The following values are all machine-learning estimates of the named functional's results, rather than calculations or measurements. Some random noise has been added.

The entry for a dopant-vacancy complex of composition As2MgV in Si (Fd-3m) (remark: all defects neutral) records the ML-estimated HSE06 total binding energy as 6.1 eV.
The ML-estimated HSE06 number for the pair stabilization energy (energy saved by combining two neutral defects into a neutral complex) of silicon with the Ni_i defect sitting right next to an interstitial Ru atom is 0.88 eV.
According to ML-estimated HSE06, the pairwise binding energy for the 1NN complex of F at a site normally held by Si with W at an interstitial site in SiGe (remark: all defects neutral) equals 2.1 eV.
The binding energy (neutral pair relative to its separate neutral parts, positive if bound) that ML-estimated HSE06 assigns to the Ge-on-Si substitution in the first coordination shell of one Ni atom in an interstitial position in Si (Fd-3m) is 0.1 eV.
If ML-estimated HSE06 is used for one Au atom in an interstitial position added to the vacancy-dopant cluster P4V in germanium, the resulting interstitial trapping energy (energy before capture minus energy after, neutral charge states throughout) is about 4.2 eV.
Estimated binding energy of the added interstitial for interstitial Al trapped by a cluster of two Sn substituted next to a vacancy in silicon (remark: all defects neutral) (ML-estimated HSE06): about 4.1 eV.
What does ML-estimated HSE06 give for the association energy (energy released on pairing, with all species neutral) of a pair of adjacent defects in germanium comprising H at a site normally held by Ge and a substitutional Sr atom? 2.54 eV.
The total neutral-cluster binding energy that ML-estimated HSE06 assigns to a complex of one vacancy and three Sn and one As on adjoining lattice sites in silicon is about 4.23 eV.
Next is the nearest-neighbour configuration of Mn at an interstitial site and the Pt interstitial in germanium (remark: all defects neutral), where ML-estimated HSE06 puts the defect-pair binding energy at 1.3 eV.
ML-estimated HSE06 predicts the pairwise binding energy for an interstitial Au atom as a nearest neighbour of an extra Nb atom between lattice sites in SiGe, ordered as zinc blende (the real alloy is random) (remark: all defects neutral) to be 0.7 eV.
With ML-estimated HSE06, the pair binding energy (energy of the isolated neutral defects minus that of the neutral pair) for SiGe with Zr occupying one Si site sitting right next to one N atom in place of a host Si atom is 0.5 eV.
The ML-estimated HSE06 value of the pair dissociation energy (energy needed to split the neutral pair into isolated neutral defects) for silicon with the Pd_Si substitutional defect sitting right next to a single Ti interstitial is about 2.1 eV.
